Wherever a method is named below, the value is a machine-learned estimate of what it would give, not a calculation or measurement. Some random noise has been added.

For an interface holding O at an areal density of 11.4 nm^-2 between NiAl(110) and MgF2(110) (rutile structure) (remark: not checked against measurements), we find the estimated r2SCAN work of separation after relaxation to be 0.35 J/m².
The estimated r2SCAN result for the work of adhesion (energy per area to part the interface into relaxed surfaces, leaving the impurity where the energy is lower) of the Nb(110)/A-type sesquioxide-type La2O3(0001) stack with 4.3e14 Cl atoms per square centimetre between the layers (remark: not checked against measurements) is about 0.5 J/m².
The work of separation obtained with estimated r2SCAN for a layer of Cr(110) on a substrate of anti-CdI2-type Ta2C(01-12) with 3/4 ML of N sandwiched between them (remark: not checked against measurements) is 3.2 J/m².
At the estimated r2SCAN level, the relaxed adhesion energy (work per area to split the interface, minimized over which surface keeps the impurity) for Cd(0001) in contact with YTaO4(-111) (M′-fergusonite structure) across an interface containing an amount of Cl equivalent to 1.00 ML (remark: not checked against measurements) is about 0.1 J/m2.
With estimated r2SCAN, the relaxed work of separation for CoAl(110) on TiC(001) (rock salt structure) with 1.8 atoms/nm² of N between them (remark: not checked against measurements) is 2.64 J/m2.
What does estimated r2SCAN give for the interfacial work of separation (both surfaces relaxed, impurity retained by the one that binds it more strongly) of the Au(111)/SrO(001) (rock salt structure) interface with C at a dose of 3.8e14 cm^-2 (remark: not checked against measurements)? 1.2 J/m².
The estimated r2SCAN prediction for the interfacial work of separation of NaF(001) (rock salt structure) coated with Cr(110), with C at a coverage of 0.60 ML at the boundary (remark: not checked against measurements) is 0.3 J/m2.
The relaxed work of separation that estimated r2SCAN assigns to a layer of In(101) on a substrate of NaF(001) (rock salt structure) with 1.25 ML of Si sandwiched between them (remark: not checked against measurements) is 0.17 J/m².
Going by estimated r2SCAN, the separation energy per unit area (after relaxation, impurity kept on the side that minimizes the energy) for rock salt-type TiC(001) coated with RuAl(110), with N at a coverage of 1/4 ML at the boundary (remark: not checked against measurements) should be 2.5 J/m2.
Next is an overlayer of Ru(0001) on rhombohedral perovskite-type LaAlO3(10-10) with 1.1e15 S atoms per square centimetre at the buried interface (remark: not checked against measurements), where estimated r2SCAN puts the work of separation at 0.2 J/m2.
Note that the estimated r2SCAN+rVV10 relaxed work of adhesion for Co(0001) on monoclinic tungsten trioxide-type WO3(001) with 2.8 atoms/nm² of Cl between them (remark: this method failed a lab check: a work of adhesion's change between two substrates) is 0.8 J/m2.
